PtSe2(0001)/Cr(100) junction by ML-r2SCAN+rVV10 (remark: this method failed a lab check) → interfacial work of separation 1.8 J/m^2
Al (P63/mmc), dilute Cu solute by ML-r2SCAN → solution energy E_sol (elemental solute reference) 0.0 eV
Hf1 S1 Si1 (P4/nmm) by ML-r2SCAN+rVV10 → bulk modulus B0 145 GPa
Ca2CuAlO5 (Ima2) by ML-r2SCAN → estimated band gap Eg 0.3 eV